Surrogate-model predictions

A nearest-neighbor pair of N substituting for O and C in place of one O atom in θ-Al2O3 was studied in ML-estimated HSE06, where its pair binding energy at total charge -3 equals -0.67 eV.

Within estimated HSE06, a Cl interstitial next to a H_i interstitial in diamond-cubic Ge is found to have a neutral-state association energy of 1.8 eV.

Within surrogate HSE06, the B_In substitutional defect as a nearest neighbour of a single Y atom replacing In in zinc-blende InP (F-43m) is found to have a binding energy (positive if they attract) (B_In(0) + Y_In(0) → B_In–Y_In(0)) of 0.12 eV.

Within ML-predicted HSE06, the nearest-neighbour configuration of P on the C sublattice and interstitial K in diamond (C) is found to have a binding energy of the +2 complex of -1.4 eV.

Within ML-predicted HSE06, the nearest-neighbour configuration of the O vacancy and the Sr_Si substitutional defect in alpha-quartz SiO2 (remark: shallow levels aren't counted) is found to have a +1/0 charge-state transition energy above the VBM of 2.28 eV.

Within ML-predicted HSE06, K on Ti's site next to Na on Ti's site in rutile TiO2 (remark: shallow levels aren't counted) is found to have a thermodynamic -2/-4 level above the valence band of 1.1 eV.

Within ML-estimated HSE06, substitutional Li on the Zn sublattice paired with interstitial O in wurtzite ZnO (remark: shallow levels aren't counted) is found to have a transition level above valence band (+1/0) of 0.72 eV.

Within surrogate HSE06, N in place of one Si atom next to Ni on the Si site in diamond cubic Si (Fd-3m) is found to have a defect-pair binding energy for N_Si(0) + Ni_Si(-1) → N_Si–Ni_Si(-1) of 1.7 eV.

Within ML-estimated r2SCAN, Cu_i, q = 0 in ZrO2 (P21/c) (monoclinic) is found to have an activation energy for migration of 1.82 eV.

Within surrogate HSE06, Mg on Si's site next to Zn on Si's site in 4H-SiC is found to have a binding energy of the complex formed via Mg_Si(-1) + Zn_Si(-2) → Mg_Si–Zn_Si(-3) of -0.49 eV.

Vacancy-mediated Sr_Au (V_Au partner) in Au (fcc) was studied in surrogate r2SCAN, where its hopping barrier for long-range diffusion equals 1.5 eV.

A hafnium atom occupying a gallium site beside aluminum substituting for indium in InGaZnO4 (P2/m) (an ordered alloy) was studied in ML-predicted HSE06, where its binding energy of the +1 complex equals 0.14 eV.

Mn on the Ga sublattice and the Mn-on-Ga substitution side by side in wurtzite GaN was studied in ML-HSE06 (remark: shallow levels aren't counted), where its ε(0/-1) measured down from the conduction band edge equals 1.51 eV.

Within estimated HSE06, the first-neighbour pair formed by a single Ta atom replacing La and K substituting for La in hexagonal La2O3 (P-3m1) is found to have a charge-conserving binding energy for K_La(0) + Ta_La(+2) → K_La–Ta_La(+2) of 0.66 eV.

Within ML-predicted HSE06, the F_O-P_O pair in o-HfO2 (Pca21) (remark: shallow levels aren't counted) is found to have a 0/-2 level, VBM-referenced of 5.52 eV.

Diffusing Nb interstitials in charge state +3 in quartz-type GeO2 was studied in ML-estimated r2SCAN, where its energy barrier for diffusion (excluding formation) equals 1.69 eV.

Within estimated HSE06, a complex of a Be_Al substitution and a Fe atom occupying an Al site in wurtzite AlN is found to have a charge-neutral pair binding energy of 0.29 eV.

Within ML-r2SCAN, interstitial Hf, q = +2 in ZnS (F-43m) (zinc-blende) is found to have a migration barrier of 1.41 eV.

Indium hopping via vacancies in NiSi2 (Fm-3m) (fluorite-type, on Si's site, paired with a vacancy of Si) was studied in ML-r2SCAN, where its long-range migration barrier equals 2.18 eV.

Within surrogate HSE06, a nearest-neighbor pair of interstitial sodium and carbon on the oxygen site in β-Ga2O3 is found to have a reaction energy gain for C_O(+4) + Na_i(+1) → C_O–Na_i(+5) of -1.52 eV.

Within surrogate HSE06, a nearest-neighbor pair of a potassium atom occupying a hafnium site and gallium at an oxygen site in HfZrO4 (Pc) (an ordered alloy) is found to have a fixed-charge binding energy for Ga_O(-1) + K_Hf(-3) → Ga_O–K_Hf(-4) of 0.11 eV.

Within surrogate HSE06, Te on As's site next to interstitial Fe in zinc-blende GaAs (remark: shallow levels aren't counted) is found to have a charge transition level (+2/+1) below the conduction band minimum of 0.99 eV.

A vacant Ce site as a nearest neighbour of the O monovacancy in fluorite CeO2 was studied in surrogate HSE06 (remark: shallow levels aren't counted), where its +1/0 thermodynamic level (from VBM) equals 1.19 eV.

Nb on Ga's site next to Sc on Ga's site in zinc-blende GaP (F-43m) was studied in surrogate HSE06, where its energy lowering upon pairing, Nb_Ga(0) + Sc_Ga(0) → Nb_Ga–Sc_Ga(0) equals 0.12 eV.